Estimates from a network trained on simulations (not first-principles results).

[ML-r²SCAN with HSE06 band edges] GaN (0001) covered by V₃Pd (remark: this method failed a lab check): barrier height ΦBn = 0.39 eV
[ML-r²SCAN+rVV10] Sr₃U₃YTe₈ (R-3m, No. 166): modulus of rigidity (G) = 23.0 GPa
[ML-r²SCAN with HSE06 band edges] La₂ScAlO₆ (P2₁/c, No. 14), Li dopant on a Sc site, under the most favorable growth conditions for the defect (remark: further charges may be stable): formation energy ΔEf with the Fermi level at the center of the bandgap = -1.14 eV
[ML-r²SCAN with HSE06's shift] a-As₃₀Ga₈Mg₅₉Sb₃ (remark: a learned potential made the glass; this method failed a lab check): estimated optical gap E_opt from Tauc extrapolation = 1.83 eV
[ML-r²SCAN+rVV10 with HSE06 band edges] GeS2 (Fdd2), N on S's site (remark: further charges may be stable): transition level ε(0/+) measured from the VBM = 0.75 eV
[ML-r²SCAN] InGa₆Ag₃Se₈S₄ (P2₁/m, No. 11): mh = 1.33 m₀
[ML-r²SCAN] Ta2NbP (Cmcm): modulus of rigidity (G) = 107 GPa
[ML-r²SCAN] MnNi₄Zn₅ (105) (P4/mmm, No. 123): work function Φ = 4.72 eV
[ML-r²SCAN+rVV10] RbAlH₄P₄O₁₄ (P-1, No. 2): formation energy from the elements = -2.24 eV atom⁻¹
[ML-r²SCAN+rVV10] NaSr3InBr8 (C2): mh = 2.97 m₀
[ML-r²SCANh] SrAg₂GeSe₄ (I222, No. 23): formation energy from the elements = -0.84 eV atom⁻¹
[ML-r²SCAN+rVV10] BaCu₂Zn₃ (30-31) (P6/mmm, No. 191): work function Φ = 2.95 eV
[ML-r²SCAN+U] CsAgNi₂Cr₃O₁₂ (P2₁3, No. 198): bulk modulus B = 70 GPa
[ML-r²SCAN] SrGd₂Y₃Ir₁₈ (Pm-3m, No. 221): modulus of rigidity (G) = 92 GPa
[ML-HSE06] YRuO3 (Pnma): estimated energy band gap = 1.61 eV
[ML-r²SCAN] glassy Al₀.₅₄Si₀.₃₃Y₀.₁₃O₁.₆₆₅ (remark: a learned potential made the glass): energy of formation per atom = -3.14 eV atom⁻¹